Rough figures, taken from calculations and perturbed at random

{"formula": "c-Si", "case": "Pt_Si-Sb_Si pair", "xc": "approximate HSE06", "location of ε(0/-1) above the valence band edge [eV]": 0.74}
{"formula": "4H-SiC", "case": "Ga on Si's site next to interstitial C", "xc": "approximate HSE06", "thermodynamic charge transition level (0/-1) from the valence band [eV]": 1.52}
{"formula": "monoclinic ZrO2", "case": "Ca-on-Zr substitution adjacent to C on the O sublattice", "xc": "approximate HSE06", "remark": "the host may rearrange around C_O–Ca_Zr(+2)", "ε(+4/+2) referenced to the valence band edge [eV]": 2.65}
{"formula": "HfZrO4", "sg": "Pc", "case": "complex of Ga in place of one Hf atom and a Si_Hf substitution, an ordered alloy", "xc": "approximate HSE06", "remark": "the host may rearrange around Ga_Hf–Si_Hf(+1)", "ε(+1/0) above the valence band maximum [eV]": 0.18}